Crystal & Symmetry & Method & Vibrational free energy (100 K) [meV/atom] \\
\hline
orthorhombic MnCsBr$_{3}$ & Pnma & ML-r2SCAN+U+rVV10 & 7.6 \\
monoclinic Pd$_{6}$TiZr & Cm & ML-r2SCAN meta-GGA & 23.1 \\
Co2YAl & Fm-3m & ML-r2SCAN meta-GGA & 33.1 \\
BaK4Te3 & P4/mmm & ML-r2SCAN+rVV10 & 6.0 \\